Output of a DFT surrogate (not first-principles results)

ML-r2SCAN run on tetragonal Ga4MnPuRhSc2 in #123 finished: cohesion energy = 4.15 eV atom⁻¹
ML-r2SCAN run on cubic NiYb in #221 finished: ratio of bulk modulus to shear modulus = 2.07
ML-r²SCAN+rVV10 and r²SCAN run on orthorhombic Ag3AsS4 (silver tetrathioarsenate) in #31 finished: highest polar LO phonon frequency = 398 cm⁻¹
ML-r2SCAN run on tetragonal Fe5Ga4Ir4La2Zr5 in #123 finished: D(EF) = 0.525 per eV per atom
ML-r²SCAN+U run on monoclinic MgO12Si4W2 in #5 finished: C66 = 63.6 GPa
ML-r2SCAN run on rhombohedral C4CoLu3 in #166 finished: vt = 3.26 km s⁻¹
ML-r2SCAN run on monoclinic Ca8In2Rh in #12 finished: interband ε2 at 1 eV = 27.4
ML-r2SCAN run on monoclinic CaMg9Pd3 in #12 finished: λ at the reflectance dip = 429 nm